Surrogate-model predictions

formula & theory & remark & work of separation W$_{sep}$ [J/m^2] \\
\hline
1T-PdTe$_{2}$(0001)/tetragonal Sn(101) & surrogate r²SCAN+rVV10 & - & 0.83 \\
trigonal Sb$_{2}$Te(0001)/body-centered tetragonal In(101) & surrogate r²SCAN+rVV10 & - & 0.52 \\
α-V$_{2}$C(110)/tetragonal CoPt(100) & surrogate r²SCAN+rVV10 & - & 5.12 \\
hexagonal AuSn(10$\bar{1}$1)/orthorhombic Nb$_{5}$B$_{6}$(010) & surrogate r²SCAN+rVV10 & - & 3.26 \\
Fm-3m MgS(100) on Fm-3m Ar(100) & surrogate r²SCAN+rVV10 & - & 0.16 \\
bcc Li(110)/hexagonal Ru$_{2}$B$_{3}$(10$\bar{1}$0) & surrogate r²SCAN+rVV10 & - & 2.93 \\
cubic Ag$_{2}$O(110)/cubic LaAlO$_{3}$(110) & surrogate r²SCAN+rVV10 & - & 1.12 \\
Fm-3m Na2S(110) on P63/mmc GaSe(0001) & surrogate r²SCAN+rVV10 & - & 0.26 \\
P63/mmc Ti2AlN(0001) on Pm-3m CoAl(110) & surrogate r²SCAN+rVV10 & - & 4.79 \\
Pt3Sn(111) on Ta2C(0001) (anti-CdI2 structure) & surrogate r²SCAN+rVV10 & this method has passed no lab check, and failed one on pairs that react & 4.91 \\
Fd-3m YRh2(110) on P213 CoSi(110) & surrogate r²SCAN+rVV10 & - & 3.79 \\
monoclinic Co$_{2}$Al$_{9}$(011)/orthorhombic AlGaN$_{2}$(010) [wurtzite (10-10)] & surrogate r²SCAN+rVV10 & this method failed a lab check: work of separation & 2.43 \\
C15 LuIr$_{2}$(111)/hexagonal Co(10$\bar{1}$1) & surrogate r²SCAN+rVV10 & - & 4.11 \\
trigonal SrMg$_{2}$N$_{2}$(0001)/rhombohedral ScCl$_{3}$(0001) & surrogate r²SCAN+rVV10 & - & 0.32 \\
cubic YN(100)/cubic RuSi(100) & surrogate r²SCAN+rVV10 & - & 2.35 \\
cubic HoTl(110)/orthorhombic BaZnOS(110) & surrogate r²SCAN+rVV10 & this method failed a lab check: work of separation & 2.16 \\
cubic FeCo(110)/fcc Pb(110) & surrogate r²SCAN+rVV10 & - & 2.05 \\
cubic Pd$_{13}$Te$_{3}$(111)/body-centered tetragonal In(101) & surrogate r²SCAN+rVV10 & - & 2.95 \\
tetragonal SrAu$_{2}$O$_{4}$(100)/trigonal CaMg$_{2}$N$_{2}$(0001) & surrogate r²SCAN+rVV10 & - & 2.07 \\
Im-3m Na(111) on P-4m2 AlGaAs2(100) [zincblende (110)] & surrogate r²SCAN+rVV10 & this method failed a lab check: work of separation & 0.86 \\
Pt3Sn(111) on KMgF3(110) (cubic perovskite structure) & surrogate r²SCAN+rVV10 & this method failed a lab check: a work of adhesion's change between two substrates & 0.46 \\
Fdd2 Sr3As4(010) on P-62m CaP(10-10) & surrogate r²SCAN+rVV10 & - & 1.18 \\
Fddd RuAl2(001) on Fm-3m Rb2O(111) & surrogate r²SCAN+rVV10 & - & 0.56 \\
tetragonal CoPt(100)/α-Ga(111) & surrogate r²SCAN+rVV10 & - & 3.79 \\
fcc Cu(100)/monoclinic Ti$_{8}$Se$_{3}$(20$\bar{1}$) & surrogate r²SCAN+rVV10 & - & 3.51 \\
R-3 La4Ti3O12(01-12) on P63/mmc LiO(0001) & surrogate r²SCAN+rVV10 & - & 1.5 \\
hexagonal LaCu$_{2}$(10$\bar{1}$0)/tetragonal ZrS(001) & surrogate r²SCAN+rVV10 & - & 1.33 \\
β-K$_{2}$SO$_{4}$(100)/cubic GaAs(110) & surrogate r²SCAN+rVV10 & - & 0.33 \\
AgMg(110) on TaN(10−10) (tungsten carbide structure) & surrogate r²SCAN+rVV10 & this method has passed no lab check, and failed one on pairs that react & 1.68 \\
L12 VRh$_{3}$(111)/hexagonal Pr(0001) & surrogate r²SCAN+rVV10 & - & 3.49 \\
tetragonal AlInP$_{2}$(100) [zincblende (110)]/tetragonal Ga$_{2}$AsP(112) [zincblende (110)] & surrogate r²SCAN+rVV10 & - & 2.07 \\
cubic ZrRu(110)/trigonal Ti$_{3}$O(0001) & surrogate r²SCAN+rVV10 & - & 4.28 \\